# ML estimates for known or invented materials

Q: What does ML-DFT-HSE06 give for the (113) surface of Sb2SeO4 in Fddd (from the bulk band edges)?
A: The ionisation energy is 6.09 eV.

Q: What does ML-DFT-r2SCAN give for trigonal Ca$_5$Nb$_4$O$_{15}$ in P321?
A: The bulk modulus B$_0$ is 131 GPa.

Task: estimate the ML-DFT-r2SCAN result for triclinic Li$_3$BAs$_2$O$_8$ in P-1.
Answer: static ε$_r$ 6.37

Q: What does ML-r²SCAN+rVV10 give for Nd in dilute solid solution in rhombohedral Bi in R-3m?
A: The solution energy relative to the elemental solute is -1.16 eV.